Compound; Symmetry; Method; Conduction spin splitting coefficient α [eV Å]
orthorhombic MgCuLaTe₂S; #63; ML-r2SCAN with spin–orbit coupling; 0.0000
CaTi8Sn15O32; Cm; ML-r2SCAN with spin–orbit coupling; 0.1026
orthorhombic Be₇GeN₆; #21; ML-r2SCAN with spin–orbit coupling; 0.0252
orthorhombic Si₁₀H₈CdCl₂N₂; #50; ML-r2SCAN with spin–orbit coupling; 0.0000
RbNa2LiCl4; Cmcm; ML-r2SCAN with spin–orbit coupling; 0.0000
trigonal LiTlHfCl₆; #163; ML-r2SCAN with spin–orbit coupling; 0.0000
Tl2GeSe2S; C2/m; ML-r2SCAN with spin–orbit coupling; 0.0000
monoclinic CsKCdBr₄; #11; ML-r2SCAN with spin–orbit coupling; 0.0000